Machine-learning estimates, not calculations

compound, case, theory, remark, result
bixbyite In2O3, interstitial Cl next to interstitial O, ML-HSE06, shallow levels aren't counted, ε(+2/+1) above the valence band maximum 0.56 eV
α-Al2O3, C_O-Cl_i pair, ML-predicted HSE06, shallow levels aren't counted, ε(+1/0) above the valence band maximum 3.71 eV
monoclinic HfO2, Te_O-V_Hf pair, ML-predicted HSE06, shallow levels aren't counted, energy of the +2/0 transition above the valence band top 2.46 eV
"hafnon, HfSiO4", one As atom in place of a host O atom and Na occupying one Si site side by side, ML-HSE06, shallow levels aren't counted, transition level above valence band (+4/+2) 1.68 eV